Surrogate-model predictions

ML-estimated r2SCAN+rVV10 gives α2-Ti3Al(10-10) on a hexagonal LiPd(10-11) substrate a work of separation (WoS) of 3.25 J m-2.

ML-estimated r2SCAN+rVV10 gives AlN(10−10) (wurtzite structure) with a Pt3Sn(111) overlayer (remark: this method failed its lab check) an interfacial cleavage energy of 2.47 J m-2.

ML-estimated r2SCAN+rVV10 gives fcc Th(111) on a trigonal ThCu2P2(0001) substrate (remark: this method failed a lab check: work of separation) a work of separation (WoS) of 2.39 J m-2.

ML-estimated r2SCAN+rVV10 predicts that perovskite CaSnO3(100) on a cubic Rb2S(110) substrate has a work of separation (WoS) of 0.97 J m-2.

ML-estimated r2SCAN+rVV10 predicts that Fm-3m PtIn2(111) on Pnma TlF3(101) (remark: this method failed a lab check: work of separation) has a work of separation (WoS) of 2.64 J m-2.

ML-estimated r2SCAN+rVV10 predicts that B2 HoRh(110) on a tetragonal CuInSe2(110) substrate (remark: this method failed a lab check: work of separation) has a work of separation (WoS) of 1.94 J m-2.

ML-estimated r2SCAN+rVV10 predicts that tetragonal Co2B(101) on a hexagonal Zn(10-10) substrate has a work of separation (WoS) of 3.11 J m-2.

ML-estimated r2SCAN+rVV10 predicts that Cmcm ScGe2(021) on P63/mcm Sc5Si3(10-10) has a work of separation (WoS) of 2.71 J m-2.

ML-estimated r2SCAN+rVV10 predicts that hexagonal YCu5(0001) on a hexagonal VB2(10-12) substrate has a work of separation (WoS) of 3.48 J m-2.

ML-estimated r2SCAN+rVV10 predicts that monoclinic SrBi2O4(100) on a tetragonal Cu2CdSiTe4(110) substrate has a work of separation (WoS) of 0.42 J m-2.

ML-estimated r2SCAN+rVV10 predicts that cubic Nb3Pt(110) on a γ′-Cu3Al(100) substrate has a work of separation (WoS) of 3.67 J m-2.

ML-estimated r2SCAN+rVV10 gives P63mc InN(11-20) on Fm-3m CaSe(100) a work of separation (WoS) of 1.78 J m-2.